Li$_{9}$Ta$_{7}$P$_{8}$ [F$\bar{4}$3m, No. 216], neutral V$_{P}$ defect, P-rich conditions
functional: ML-r²SCAN
formation enthalpy: 4.22 eV

Mo4O5 [P42/nmc], neutral Mo vacancy, Mo-rich
functional: ML-r²SCAN
formation enthalpy: 1.67 eV